ML-r2SCAN+rVV10 gives amorphous Zn₀.₈In₀.₁₁Hf₀.₀₅Sn₀.₀₄O₁.₁₄₅ (remark: a learned potential made the glass) a volumetric mass density of 6.13 g/cm^3.

ML-r2SCAN+rVV10 gives amorphous Si₀.₄₇K₀.₃₇B₀.₁₂Na₀.₀₄O₁.₃₂₅ (remark: a learned potential made the glass) a volumetric mass density of 2.26 g/cm^3.

ML-r2SCAN+rVV10 predicts that amorphous Si₀.₇Ca₀.₃OxNy (N/(N+O) = 0.72) (remark: a learned potential made the glass) has a volumetric mass density of 2.94 g/cm^3.

ML-r2SCAN+rVV10 gives amorphous Sb46Sn12Se42 (remark: a learned potential made the glass) a volumetric mass density of 5.69 g/cm^3.

ML-r2SCAN+rVV10 predicts that amorphous B₀.₄₄Si₀.₂₁Ca₀.₁₉Al₀.₁₆O₁.₅₁ (remark: a learned potential made the glass) has a volumetric mass density of 2.43 g/cm^3.

ML-r2SCAN+rVV10 predicts that amorphous As₂₉Se₃₃Si₁₄Te₂₄ (remark: a learned potential made the glass) has a volumetric mass density of 4.35 g/cm^3.

ML-r2SCAN+rVV10 predicts that amorphous Hf₀.₆₇Al₀.₂₁Zr₀.₁₂O₁.₈₉₅ (remark: a learned potential made the glass) has a volumetric mass density of 8.01 g/cm^3.

ML-r2SCAN+rVV10 predicts that amorphous Si₀.₇₄Ta₀.₂₆OxNy (N/(N+O) = 0.07) (remark: a learned potential made the glass) has a volumetric mass density of 3.77 g/cm^3.